Machine-learning estimates, not calculations

Within ML-estimated r²SCAN+rVV10, cubic SrTl(111) on a cubic Co₂MnSi(111) substrate is found to have a separation work of 2.48 J m⁻².

Within ML-estimated r²SCAN+rVV10, orthorhombic SrHfO₃(010) on a tetragonal PbClF(001) substrate is found to have a separation work of 0.75 J m⁻².

Within ML-estimated r²SCAN+rVV10, rock-salt ErAs(100) on a rock-salt NdN(100) substrate (remark: this method failed a lab check: work of separation) is found to have a separation work of 1.13 J m⁻².

fcc Pt(110) on a cubic GeTe(100) substrate was studied in ML-estimated r²SCAN+rVV10 (remark: this method failed a lab check: work of separation), where its separation work equals 2.75 J m⁻².